SrInSbO5 (space group C2/c)
functional: ML-r2SCAN+U
vibrational free energy F_vib at T = 200 K: 50.2 meV/atom

ScPdCa2O6 (space group P21/c, #14)
functional: ML-r²SCAN
vibrational free energy F_vib at T = 200 K: 51.7 meV/atom

Li4TaV3O12 (space group P-1)
functional: ML-r²SCAN
vibrational free energy F_vib at T = 200 K: 65.5 meV/atom

GaCrFe2 (space group Fm-3m, #225)
functional: ML-r²SCAN
vibrational free energy F_vib at T = 200 K: 20.6 meV/atom

LuCu2O4 (space group I41/a)
functional: ML-r²SCAN
vibrational free energy F_vib at T = 200 K: 54.9 meV/atom

KPtReS6 (space group P312)
functional: ML-r²SCAN
vibrational free energy F_vib at T = 200 K: 21.2 meV/atom

BaSe (barium monoselenide) (space group P63/mmc, #194)
functional: ML-r²SCAN
vibrational free energy F_vib at T = 200 K: -21.5 meV/atom

GaNiF6 (space group R-3, #148)
functional: ML-r2SCAN+U
vibrational free energy F_vib at T = 200 K: 46.9 meV/atom

CaAlO4B (space group Pnma, #62)
functional: ML-r²SCAN
vibrational free energy F_vib at T = 200 K: 89.8 meV/atom

Ge2TeS6 (space group Cc)
functional: ML-r2SCAN+rVV10
vibrational free energy F_vib at T = 200 K: 15.5 meV/atom

InCaSrSbO7 (space group Imm2, #44)
functional: ML-r2SCAN+U
vibrational free energy F_vib at T = 200 K: 49.1 meV/atom

MgYLaO4 (space group P4/nmm, #129)
functional: ML-r²SCAN
vibrational free energy F_vib at T = 200 K: 45.7 meV/atom

C21H14O2Se (space group P1)
functional: ML-r²SCAN
vibrational free energy F_vib at T = 200 K: 196.8 meV/atom

BiCoTeO6 (space group P-31c)
functional: ML-r2SCAN+U
vibrational free energy F_vib at T = 200 K: 61.4 meV/atom

SnSeO4 (space group P21/c, #14)
functional: ML-r²SCAN
vibrational free energy F_vib at T = 200 K: 56.8 meV/atom

H3NiF7 (space group P4/mbm, #127)
functional: ML-r2SCAN+U
vibrational free energy F_vib at T = 200 K: 109.1 meV/atom

Ag2In4Y3Ca9 (space group P42/mnm, #136)
functional: ML-r²SCAN
vibrational free energy F_vib at T = 200 K: -13.2 meV/atom

Ba2InRuO6 (space group Fm-3m)
functional: ML-r²SCAN
vibrational free energy F_vib at T = 200 K: 39.1 meV/atom

Ti3Sr2O8 (space group C2/m, #12)
functional: ML-r2SCAN+U
vibrational free energy F_vib at T = 200 K: 53.5 meV/atom

TiLa2Ag2Se6 (space group P-31m, #162)
functional: ML-r²SCAN
vibrational free energy F_vib at T = 200 K: -14.0 meV/atom

YCs2O4 (space group C2/c)
functional: ML-r²SCAN
vibrational free energy F_vib at T = 200 K: 19.0 meV/atom

CuSmAsO (space group P4/nmm, #129)
functional: ML-r²SCAN
vibrational free energy F_vib at T = 200 K: 16.2 meV/atom

AgBTe2 (space group I-42d, #122)
functional: ML-r²SCAN
vibrational free energy F_vib at T = 200 K: 6.3 meV/atom

Fe2Re3Ge (space group P-3m1)
functional: ML-r²SCAN
vibrational free energy F_vib at T = 200 K: 11.9 meV/atom

Cu4CdAl3O8 (space group Pmm2, #25)
functional: ML-r2SCAN+U
vibrational free energy F_vib at T = 200 K: 57.6 meV/atom

TbYO3 (space group Pnma)
functional: ML-r²SCAN
vibrational free energy F_vib at T = 200 K: 41.4 meV/atom

RbVBr3 (space group P63/mmc)
functional: ML-r2SCAN+U+rVV10
vibrational free energy F_vib at T = 200 K: -19.1 meV/atom

Nb4Na2O11 (space group R-3c, #167)
functional: ML-r²SCAN
vibrational free energy F_vib at T = 200 K: 53.9 meV/atom

Na2CaO4 (space group I41/a, #88)
functional: ML-r²SCAN
vibrational free energy F_vib at T = 200 K: 45.9 meV/atom

Fe2Mn3Ge (space group P-3m1)
functional: ML-r²SCAN
vibrational free energy F_vib at T = 200 K: 15.4 meV/atom

VAuO4 (space group F222, #22)
functional: ML-r2SCAN+rVV10
vibrational free energy F_vib at T = 200 K: 58.7 meV/atom

CrMn2O4 (space group C2, #5)
functional: ML-r2SCAN+U
vibrational free energy F_vib at T = 200 K: 60.0 meV/atom